Crystal; Symmetry; Case; Functional; Remark; Result
Ac2Ca2O5/GaN; -; -; ML-r2SCAN with hybrid band edges; "a learned potential made the glass; this method failed a lab check"; electron barrier 1.21 eV
a-Ge–Si–Te (10 at.% Ge, 23 at.% Si and 67 at.% Te); -; -; ML-DFT-r2SCAN; a learned potential made the glass; static dielectric constant 13.6
Hf2MgN3; C2/m, #12; -; ML-DFT-r2SCAN; -; energy of formation -1.78 eV per atom
CaSnO3/BiAlO3 interface, coherently strained to (001)-oriented KTaO3; -; -; an ML model of a dielectric-dependent hybrid + SOC; this method failed a lab check; electron barrier from the first layer into the second -0.83 eV
Sn3Fe3TaTe; P-31m, #162; neutral vacant Fe site, iron chemical potential at its upper limit; ML-DFT-r2SCAN; -; defect formation energy 0.27 eV
VScSi; Pnma, #62; (001) face; ML-DFT-r2SCAN; -; surface energy 1.84 J/m²
Bi4Cu3Y3Yb2P6; P4/mmm, #123; (112) face; ML-r2SCAN+rVV10; -; work function 4.16 eV
GaRh3V12; Pmmm, #47; (013) face; ML-DFT-r2SCAN; -; surface energy 2.88 J/m²
Nb3Ir on In2AsP(110); -; -; ML-r2SCAN with HSE06 band edges; this method failed a lab check; electron barrier -0.06 eV
L21 MnRu2Ge; -; -; ML-DFT-r2SCAN; -; mean linear thermal expansion at 300 K 8.4 ppm/K
Ta3Hf on amorphous Al2O3; -; -; ML-DFT-r2SCAN; "a learned potential made the glass; this method failed a lab check"; effective work function 3.74 eV
Sn4NaAs3; R-3m, #166; (0001) face; ML-DFT-r2SCAN; -; surface energy 0.32 J/m²
PtSn2(111) on Si(111), lattice match 3; -; -; ML-r2SCAN+rVV10; this method failed a lab check; work of separation 1.88 J/m²
MgI2(0001)/LaRhO3(100); -; -; ML-r2SCAN+rVV10 with HSE06 band edges; -; valence offset (film less substrate) -1.84 eV
LaBa2O4; I4/mmm, #139; -; ML-DFT-r2SCAN; -; plasma frequency 1.69 eV
Sn6GeO8; P6_3mc, #186; (10-10) face, from the bulk band edges; ML-DFT-r2SCAN; -; ionization potential 5.45 eV
ClGaTe2; P4_32_12, #96; -; ML-B3LYP; -; static permittivity 12.7
AgInSeS; Cc; Ag vacancy; ML-DFT-HSE06; further charges may be stable; transition level above valence band (0/-1) 0.04 eV
Au3Ti/Al2O3, interfacial oxygen 4.5 nm⁻²; -; -; ML-DFT-r2SCAN; "a learned potential made the glass; this method failed a lab check"; effective work function 5.11 eV
InGaAs (75% In)/InGaAs (93.75% In) interface, coherently strained to (110)-oriented In0.125Ga0.875Sb; -; -; ML-HSE06 + SOC; this method failed a lab check; electron barrier from the first layer into the second 0.06 eV
Si(100) contacted by Nb6C5, with segregated H; -; -; ML-DFT-r2SCAN; -; interface energy 1.27 J/m²
SrCaHfSnO6; P-1; at 300 K; ML-DFT-r2SCAN; -; isotopically pure lattice thermal conductivity 3.8 W/(m K)
a-SiO2/CeO_x/a-HfO2 (10.9×10¹⁴ Ce atoms/cm² in the interlayer); -; -; ML-DFT-r2SCAN; "a learned potential made the glass; this method failed a lab check; the HfO2 is largely crystalline"; threshold shift -0.486 V
TlErS2(0001) on Li2Se(111); -; -; ML-r2SCAN+rVV10; this method failed a lab check; work of separation 0.24 J/m²